formula & space group & case & theory & remark & result \\
\hline
Sr$_{2}$V$_{5}$RuO$_{15}$ & P$\bar{1}$, #2 & - & ML-r2SCAN+U & - & electron effective mass 9 m0 \\
Zr$_{2}$Si contact to ZnO (000$\bar{1}$) & - & - & ML-r2SCAN with HSE06 band edges & this method failed a lab check & n-type Schottky barrier height 0.1 eV \\
amorphous Sb27Se59Te14 & - & - & ML-r2SCAN+rVV10 & a learned potential made the glass & formation energy E$_{f}$ -0.1 eV per atom \\
caesium tetrachloroaluminate & Pm$\bar{3}$m, #221 & - & ML-HSE06 hybrid DFT & - & optical dielectric constant 2.4 \\
non-crystalline Ge$_{10}$Sb$_{37}$Te$_{31}$Se$_{22}$ (at.%) & - & - & ML-r2SCAN+rVV10 & a learned potential made the glass & ρ 5.6 g cm⁻³ \\
YIn$_{3}$S$_{6}$ & I4$_{1}$/amd, #141 & temperature: 300 & ML-r2SCAN meta-GGA & - & isotropic average of the lattice thermal conductivity tensor at 300 K without isotopic disorder (phonon Boltzmann equation, r2SCAN meta-GGA) 2.0 W/(m K) \\
I4/mcm Fe$_{2}$B (001) deposited on R$\bar{3}$m RbNdSe$_{2}$ (0001) & - & - & ML-r2SCAN+rVV10 & this method failed a lab check & W$_{sep}$ 0.4 J m⁻² \\
Hf$_{3}$Ni$_{5}$O$_{13}$ & P2$_{1}$/c, #14 & - & ML-r2SCAN+U and HSE06 & - & static relative permittivity 16 \\
Si$_{22}$H$_{28}$K$_{2}$O$_{14}$ & Pnnm, #58 & - & ML-r2SCAN+rVV10 & - & bulk elastic modulus 16 GPa \\
Ama2 Sr$_{2}$GeSe$_{4}$ (100) contacted by P4/mcc TaTe$_{4}$ (100) & - & - & ML-r2SCAN+rVV10 with HSE06 band edges & this method failed a lab check & n-type Schottky barrier height 1.8 eV \\
a-Mn$_{73}$Zr$_{3}$B$_{15}$P$_{9}$ (at.%) & - & - & ML-r2SCAN meta-GGA & a learned potential made the glass & ρ 5.9 g cm⁻³ \\
magnesium gallium oxide & Pnma, #62 & - & ML-r2SCAN meta-GGA & - & E$_{form}$ -2.3 eV per atom \\
non-crystalline Ge$_{55}$Te$_{10}$Se$_{35}$ (at.%) & - & - & ML-r2SCAN+rVV10 & a learned potential made the glass & ρ 5.0 g cm⁻³ \\
LaSe contact to AlGaN$_{2}$ (10$\bar{1}$0) & - & - & ML-r2SCAN meta-GGA & - & interface energy 1.0 J m⁻² \\
monolayer MoSSe (Se side down) on Ti2CCl2 & - & - & ML-r2SCAN+rVV10 & - & unrelaxed separation energy per unit area 0.3 J m⁻² \\
Ba-doped Ag at 600 K & - & - & ML-r2SCAN meta-GGA & - & intergranular segregation free energy -1.4 eV \\
AgBS$_{2}$ & R3c, #161 & neutral sulfur vacancy, S-rich & ML-r2SCAN meta-GGA & - & formation enthalpy 2.4 eV \\
Pr2CrC3 & Immm & neutral C vacancy, C-rich & ML-r2SCAN+rVV10 & - & formation enthalpy 0.9 eV \\
Ni5Mg & P-62m & (0001) surface & ML-r2SCAN meta-GGA & - & specific surface energy 1.9 J m⁻² \\
amorphous SiO$_{2}$/HfO$_{2}$ stack with an oxide layer whose cations are 50% strontium and 50% titanium & - & - & ML-r2SCAN meta-GGA & a learned potential made the glass; this method failed a lab check; the HfO2 is largely crystalline & V$_{th}$ shift -0.63 V \\
non-crystalline (MgO)$_{0.534}$(Al$_{2}$O$_{3}$)$_{0.136}$(SiO$_{2}$)$_{0.273}$(SrO)$_{0.057}$ & - & - & ML-r2SCAN meta-GGA & a learned potential made the glass & energy of formation -3.0 eV per atom \\
Ba5Y3Se8 & R-3m & - & ML-r2SCAN meta-GGA & - & mean linear CTE at 300 K 14 ppm/°C \\
amorphous ZrO$_{2}$/Pb$_{3}$Nb interface & - & - & ML-r2SCAN meta-GGA & a learned potential made the glass; this method failed a lab check & metal gate effective work function 4.2 eV \\
amorphous B0.6Nb0.4O1.9 on GaSb & - & - & ML-r2SCAN with hybrid band edges & a learned potential made the glass; this method failed a lab check & conduction band step from GaSb to B$_{0.6}$Nb$_{0.4}$O$_{1.9}$ 1.2 eV \\
Be impurity in HCP Co at T = 600 K & - & - & ML-r2SCAN meta-GGA & - & intergranular segregation free energy -0.3 eV \\
Fm$\bar{3}$m SrSe (100) deposited on C222$_{1}$ Y$_{3}$TaO$_{7}$ (110) & - & - & ML-r2SCAN+rVV10 & this method failed a lab check & W$_{sep}$ 0.9 J m⁻² \\
Ba$_{6}$Ca$_{2}$LaRe$_{2}$O$_{14}$ & Cc, #9 & - & ML-r2SCAN and HSE06 & - & static relative permittivity 22 \\
Pnnm Pd$_{2}$B (110) deposited on Ccce AuSn$_{4}$ (110) & - & - & ML-r2SCAN+rVV10 & this method failed a lab check & W$_{sep}$ 2.0 J m⁻² \\
NaBaAlWO$_{6}$ & P4/nmm, #129 & magnesium substituting for aluminum & ML-r2SCAN with HSE06 band edges & further charges may be stable & transition level ε(-/0) measured from the VBM 0.7 eV \\
C2/c Nb$_{2}$O$_{5}$ (100) contacted by C2/c Pd$_{5}$B$_{2}$ (100) & - & - & ML-r2SCAN+rVV10 with HSE06 band edges & this method failed a lab check & n-type Schottky barrier height 0.3 eV \\
Y$_{2}$Ag$_{15}$Zn$_{2}$ & R$\bar{3}$m, #166 & - & ML-r2SCAN meta-GGA & - & predicted band gap 0.0 eV \\
F$\bar{4}$3m BAs (110)/Fd$\bar{3}$m Ge (100) stack & - & - & ML-r2SCAN+rVV10 with HSE06 band edges & - & valence band step from Ge to BAs -0.5 eV \\